Formula  Space group  Method  Largest shear thickness coupling k2 [%]
tetragonal O4PtRu  I41md, No. 109  ML-r2SCAN  0.3
Na2ZnSiO4  Pc  ML-r2SCAN  17.8
monoclinic Fe6O19Sr4  Cm, No. 8  ML-r2SCAN  5.1
monoclinic Mn2NiO6Sn  Cm, No. 8  ML-r2SCAN+U and HSE06  2.8
CaMnAl2O6  R3  ML-r2SCAN+U and HSE06  3.6
Bi12TmO20  I222  ML-r2SCAN+U and HSE06  8.9
monoclinic F7GdSi  P21, No. 4  ML-r2SCAN  2.3
ScGaN2  Pmc21  ML-r2SCAN  38.4
monoclinic CdF12Sb2  C2, No. 5  ML-r2SCAN+rVV10 and r2SCAN  2.5
monoclinic O6Pb2SSe  Cc, No. 9  ML-r2SCAN  15.3
triclinic Au9Ga5P6SSe14  P1, No. 1  ML-r2SCAN  1.5
Ba2MnAs2  Cmc21  ML-r2SCAN and PBEsol+U  3.5
tetragonal CrGeO6Sb  P42nm, No. 102  ML-r2SCAN+U and HSE06  0.0
orthorhombic AlBiCu2O7Sr2  Ima2, No. 46  ML-r2SCAN and HSE06  2.1
orthorhombic Al3BiO7Sr  Cmm2, No. 35  ML-r2SCAN  6.5
cubic AsPdTa  F-43m, No. 216  ML-r2SCAN  1.0
NaBiW2O8  I-4  ML-r2SCAN  3.7
Ca2AgGaS4  Fmm2  ML-r2SCAN  14.5
orthorhombic GaMnNdO4  P212121, No. 19  ML-r2SCAN  0.3
AgCd(NO2)3  R3  ML-r2SCAN  2.8
orthorhombic LiNdO6Sn2  Pmc21, No. 26  ML-r2SCAN  1.3
CdMg3(CO3)4  R32  ML-r2SCAN+U and HSE06  1.5
Rb3AsS4  I-43m  ML-r2SCAN+rVV10 and r2SCAN  14.7
orthorhombic H2S4TiZn  Pmn21, No. 31  ML-r2SCAN  1.2
orthorhombic BiCa2LiS4  Fmm2, No. 42  ML-r2SCAN  11.3
monoclinic GaLa3N4  Cm, No. 8  ML-r2SCAN  21.1
Sb2TeS2  R3m  ML-r2SCAN+rVV10 and r2SCAN  18.1
tetragonal Ga2S2Se  I41md, No. 109  ML-r2SCAN  0.5
rhombohedral C4CdNi3O12  R32, No. 155  ML-r2SCAN+U and HSE06  1.6
monoclinic In2Mg2S6Zn  C2, No. 5  ML-r2SCAN+rVV10 and r2SCAN  3.9
orthorhombic AlBiSr2Te5  Cmc21, No. 36  ML-r2SCAN  1.6
cubic Cd3Ge3Li10S16U  P213, No. 198  ML-r2SCAN  1.8